Estimated by a model fitted to DFT

When the Sn_Hf substitutional defect directly beside Lu occupying one Hf site in monoclinic HfO2 is calculated with surrogate HSE06, the charge-conserving binding energy for Lu_Hf(-1) + Sn_Hf(-2) → Lu_Hf–Sn_Hf(-3) is -0.32 eV.